Approximate values from a learned model for known or invented materials (not calculations)

amorphous Ag35Ge8Ga8Te49 by ML-r2SCAN+rVV10 (remark: a learned potential made the glass) → density 6.7 g/cm³
amorphous Sb<sub>43</sub>Te<sub>28</sub>Se<sub>29</sub> by ML-r2SCAN+rVV10 (remark: a learned potential made the glass) → density 5.6 g/cm³
amorphous Mo68Ni23Si9 by ML-DFT (r2SCAN) (remark: a learned potential made the glass) → density 9.4 g/cm³
amorphous Al44Si29N27 oxide by ML-r2SCAN+rVV10 (remark: a learned potential made the glass) → density 2.9 g/cm³
amorphous 53ZrO<sub>2</sub>·47BaO by ML-r2SCAN+rVV10 (remark: a learned potential made the glass) → density 5.3 g/cm³
amorphous Si66B27P7 oxide by ML-r2SCAN+rVV10 (remark: a learned potential made the glass) → density 2.1 g/cm³
amorphous 42.1MgO·40.9HfO<sub>2</sub>·11.1Nb<sub>2</sub>O<sub>5</sub>·5.8La<sub>2</sub>O<sub>3</sub> by ML-r2SCAN+rVV10 (remark: a learned potential made the glass) → density 6.4 g/cm³
amorphous 80La<sub>2</sub>O<sub>3</sub>·20P<sub>2</sub>O<sub>5</sub> by ML-r2SCAN+rVV10 (remark: a learned potential made the glass) → density 5.7 g/cm³